HfCu2S3 (space group P2_1/m, #11), (001) facet by ML-r2SCAN → ionization potential 5.5 eV
Ru6Ag3Ta8Ba5O40 (space group Amm2, #38), (100) facet by ML-r2SCAN → surface energy 1.0 J/m²
FeRh(110) on top of monoclinic ZrO2(110) by ML-r2SCAN+rVV10 (remark: this method failed a lab check) → work of separation 1.7 J/m²
Fe4LiN4 (space group Pbam, #55), neutral Li-site vacancy (VLi), Li-rich by ML-r2SCAN → defect formation energy 2.0 eV
amorphous N42Y36Zr22 oxynitride with 59% N by ML-r2SCAN+rVV10 (remark: a learned potential made the glass) → formation energy -2.0 eV/atom
wurtzite-stannite MgCu2SiS4, Cu and Mg on each other's sites, charge: 0 by ML-r2SCAN → energy to exchange two nearby atoms 0.3 eV
Nb3W on an amorphous SiO2 substrate by ML-r2SCAN (remark: a learned potential made the glass; this method failed a lab check) → effective work function 3.9 eV
P63/mmc Zr(10-10) on Pmn21 Cu2MgSiSe4(010) by ML-r2SCAN+rVV10 with HSE06 band edges (remark: this method failed a lab check) → electron barrier 1.0 eV
CrCuSr2O6 (space group P-1, #2), neutral Cr-site vacancy (VCr), Cr-rich by ML-r2SCAN+U → defect formation energy 9.8 eV
Al(100) on top of hexagonal C(0001) by ML-r2SCAN+rVV10 (remark: this method failed a lab check) → work of separation 0.3 J/m²
In(101) on PtCoO2(11−20) (delafossite structure) by ML-r2SCAN+rVV10 (remark: this method failed a lab check) → work of separation 2.0 J/m²
Cd(0001)/YB-terminated YB2(11−21) by ML-r2SCAN+rVV10 (remark: this method failed a lab check) → work of separation 1.7 J/m²
Ni2O3Zn4 (space group C2/m, #12) by ML-r2SCAN → energy of formation -1.0 eV per atom
amorphous SiO2/HfO2 with an oxide layer of 75% Sr and 25% Ga by ML-r2SCAN (remark: a learned potential made the glass; this method failed a lab check; the HfO2 is largely crystalline) → threshold shift -0.89 V
Sc2CeSb2 (space group I4/mmm, #139), (001) facet by an ML model of the study of adsorption in HSE06 (starting from r2SCAN's structures) → adsorption energy of S by HSE06 -2.3 eV
YScGaSbO7 (space group P-1) by ML-HSE06 → electronic permittivity 3.8